ML estimates (not simulated directly)

| Formula | Theory | Remark | Threshold shift [V] |
|---|---|---|---|
| amorphous SiO2/HfO2 with an oxide layer of 75% Sr and 25% Gd | ML-r2SCAN | a learned potential made the glass; this method failed a lab check; the HfO2 is largely crystalline | -1.007 |